Surrogate-model predictions

crystal & case & method & remark & result \\
\hline
monoclinic HfO2 & hydrogen at an interstitial site paired with beryllium at an interstitial site & ML-estimated HSE06 hybrid DFT & - & binding energy (positive if they attract) (between neutral defects) 2.22 eV \\
4H-SiC & copper at an interstitial site paired with substitutional tin on the silicon site & estimated HSE06 hybrid DFT & shallow levels aren't counted & transition level below conduction band (+1/-1) 0.5 eV \\